crystal & symmetry & system & functional & remark & result \\
\hline
AsC2Ta & R-3m, #166 & (0001) facet & ML-r²SCAN & - & surface energy 0.13 J/m² \\
SrLaAgTe2S & Cmcm & - & ML-r2SCAN and r2SCAN+rVV10 & - & static dielectric constant 15.6 \\
Ba3RhSe5 & R3 & - & ML-r2SCAN, from the Fermi surface & - & mean plasma frequency 1.06 eV \\
amorphous SiO2/HfO2 with an oxide layer of 75% Nd and 25% In & - & - & ML-r²SCAN & a learned potential made the glass; this method failed a lab check; the HfO2 is largely crystalline & threshold shift -0.490 V \\
titanium magnesium carbide Ti5Mg4C3 & R-3m, #166 & - & ML-PBEsol & - & resistivity at 300 K 16.1 μΩ cm \\
Nb6C5 on a 3C-SiC(100) substrate & - & - & ML-r²SCAN & - & interface energy 2.35 J/m² \\
Ga4C2OS & I-4 & O vacancy & ML-DD-RSH-CAM & further charges may be stable & transition level above valence band (+1/0) 1.26 eV \\
SrHfSi3O9 & P-6c2 & - & ML-r²SCAN & - & electronic permittivity by r2SCAN 2.77 \\